Task: estimate the ML-r²SCAN result for Pb3(BrO3)2F4 [C2/c].
Answer: minimum lattice thermal conductivity 0.546 W/(m K)

Q: What does ML-r²SCAN give for Mo6HgNi2Se12N [Fd-3m, cubic] (remark: probably metallic, and in good metals electrons carry most of the heat)?
A: The minimum lattice thermal conductivity is 0.678 W/(m K).

Q: What does ML-r2SCAN+rVV10 give for Hg2AcCa [P2/m, monoclinic] (remark: probably metallic, and in good metals electrons carry most of the heat)?
A: The minimum lattice thermal conductivity is 0.322 W/(m K).

Task: estimate the ML-r²SCAN result for Al3RhY2 [P4/mmm, tetragonal] (remark: probably metallic, and in good metals electrons carry most of the heat).
Answer: minimum lattice thermal conductivity 0.91 W/(m K)